| crystal | space group | method | plasma frequency [eV] |
|---|---|---|---|
| Sc2FeNi9Sn6 | P2/m | ML-r²SCAN | 2.94 |
| Al3Fe3Mn2 | #71 | ML-r²SCAN | 2.53 |
| Ca3Pa2PuP6 | C2/m | ML-r²SCAN | 1.21 |
| Ti2RhZn8 | C2/m | ML-r²SCAN | 2.95 |
| ZrSc4Zn8Cu10 | Fm-3m | ML-r²SCAN | 3.31 |
| Y3NS2 | Immm | ML-r²SCAN | 4.79 |
| Nb3Rh4Ti | #123 | ML-r²SCAN | 5.79 |
| Ga13Nb7Ni4 | #83 | ML-r²SCAN | 2.34 |
| In10Ir3Nb5Rh2 | #8 | ML-r²SCAN | 2.08 |
| Be4Cu3Pt | #229 | ML-r²SCAN | 7.72 |
| CuLa2Ni4Sb3 | #115 | ML-r²SCAN | 3.27 |
| Cu3PdRh4 | #10 | ML-r²SCAN | 5.28 |